crystal & theory & Schottky barrier to the conduction band [eV] \\
\hline
Mo(110)/CaMoO$_{4}$(112) (scheelite type) & ML-r2SCAN+rVV10 with HSE06 band edges & 0.60 \\
Pt$_{3}$Sn(111)/BN(110) (zinc blende structure) & ML-r2SCAN+rVV10 with HSE06 band edges & 2.84 \\
Rh(111) on YAlO3(100) (orthorhombic perovskite structure) & ML-r2SCAN+rVV10 with HSE06 band edges & 3.70 \\
K(110)/YF$_{3}$(111) (β-YF3 type) & ML-r2SCAN+rVV10 with HSE06 band edges & 2.27 \\
W(110) on Sc2Si2O7(110) (thortveitite structure) & ML-r2SCAN+rVV10 with HSE06 band edges & 1.74 \\
Pb(001)/KBr(001) (rock salt type) & ML-r2SCAN+rVV10 with HSE06 band edges & 2.53 \\
Pd(001) on TiO2-ended BaTiO3(001) (cubic perovskite structure) & ML-r2SCAN+rVV10 with HSE06 band edges & 0.46 \\
Pd(001)/MgTiO$_{3}$(10$\bar{1}$4) (ilmenite type) & ML-r2SCAN+rVV10 with HSE06 band edges & 1.69 \\
CuPd(110)/CaTiO$_{3}$(001) (orthorhombic perovskite type) & ML-r2SCAN+rVV10 with HSE06 band edges & 0.56 \\
TiN(001)/Ta$_{2}$O$_{5}$(111) (B-type pentoxide type) & ML-r2SCAN+rVV10 with HSE06 band edges & 0.61 \\
TiN(001)/ZrO$_{2}$(210) (polar orthorhombic hafnia structure) & ML-r2SCAN+rVV10 with HSE06 band edges & 1.27 \\
In(101)/YTaO$_{4}$(010) (M′-fergusonite type) & ML-r2SCAN+rVV10 with HSE06 band edges & 0.95 \\
Ir(001)/NaF(001) (rock salt type) & ML-r2SCAN+rVV10 with HSE06 band edges & 4.92 \\
La(111)/CaWO$_{4}$(001) (scheelite type) & ML-r2SCAN+rVV10 with HSE06 band edges & 0.81 \\
Na(110) on Al2O3(0001) (corundum structure) & ML-r2SCAN+rVV10 with HSE06 band edges & 3.02 \\
Pd(001) on ThO2(111) (fluorite structure) & ML-r2SCAN+rVV10 with HSE06 band edges & 3.06 \\
Pb(001) on Sr-ended SrSnO3(010) (orthorhombic perovskite structure) & ML-r2SCAN+rVV10 with HSE06 band edges & 0.60 \\
Tl(0001)/Hf-terminated SrHfO$_{3}$(101) (orthorhombic perovskite type) & ML-r2SCAN+rVV10 with HSE06 band edges & 2.36 \\
Rh(001)/ZrO$_{2}$(111) (baddeleyite structure) & ML-r2SCAN+rVV10 with HSE06 band edges & 1.86 \\
Mo(110) on SrMoO4(112) (scheelite structure) & ML-r2SCAN+rVV10 with HSE06 band edges & 0.79 \\
Tl(0001)/Al$_{2}$SiO$_{5}$(101) (andalusite type) & ML-r2SCAN+rVV10 with HSE06 band edges & 2.28 \\
Pd(001)/ThO$_{2}$(110) (fluorite type) & ML-r2SCAN+rVV10 with HSE06 band edges & 3.66 \\
Cd(0001) on CaO(001) (rock salt structure) & ML-r2SCAN+rVV10 with HSE06 band edges & 2.73 \\
Mo(110)/Ti-terminated PbTiO$_{3}$(100) (tetragonal perovskite type) & ML-r2SCAN+rVV10 with HSE06 band edges & 0.39 \\